Surrogate-model predictions

{"formula": "film of tin selenide (010) [Cmcm] on defect chalcopyrite zinc indium telluride (100)", "xc": "ML-predicted r²SCAN+rVV10", "work of separation [J/m²]": 0.26}
{"formula": "film of WC-type zirconium monotelluride (10-10) on tetragonal Zr2Ni(110)", "xc": "ML-predicted r²SCAN+rVV10", "work of separation [J/m²]": 2.1}
{"formula": "film of orthorhombic bismuth indate (110) on cubic germanium telluride (100)", "xc": "ML-predicted r²SCAN+rVV10", "work of separation [J/m²]": 0.64}
{"formula": "film of α-Ta(110) on cubic LaMg(110)", "xc": "ML-predicted r²SCAN+rVV10", "work of separation [J/m²]": 2.61}
{"formula": "Im-3m K(111) on R-3m Ti5Al2C3(0001)", "xc": "ML-predicted r²SCAN+rVV10", "work of separation [J/m²]": 0.85}
{"formula": "film of tetragonal Ti4O5(001) on trigonal Ni2In3(01-11)", "xc": "ML-predicted r²SCAN+rVV10", "work of separation [J/m²]": 1.49}
{"formula": "Pmmn TaNi3(100) on Pmmn Cu3Ge(100)", "xc": "ML-predicted r²SCAN+rVV10", "work of separation [J/m²]": 4.02}
{"formula": "film of cubic ScPt(110) on fluorite-type PtIn2(111)", "xc": "ML-predicted r²SCAN+rVV10", "work of separation [J/m²]": 1.86}
{"formula": "ruthenium aluminide (110) coating on aluminum phosphate (10−12) (berlinite structure)", "xc": "ML-predicted r²SCAN+rVV10", "remark": "this method failed a lab check: a work of adhesion's change between two substrates", "work of separation [J/m²]": 0.92}
{"formula": "scandium(0001) coating on Si-terminated cobalt monosilicide (111) (FeSi structure)", "xc": "ML-predicted r²SCAN+rVV10", "remark": "this method has passed no lab check, and failed one on pairs that react", "work of separation [J/m²]": 4.03}
{"formula": "film of CaCu5-type ThIr5(10-10) on grossite calcium dialuminate (100)", "xc": "ML-predicted r²SCAN+rVV10", "remark": "this method failed a lab check: work of separation", "work of separation [J/m²]": 1.92}
{"formula": "film of tetragonal niobium arsenide (001) on titanium disilicide (010) [Fddd]", "xc": "ML-predicted r²SCAN+rVV10", "work of separation [J/m²]": 3.72}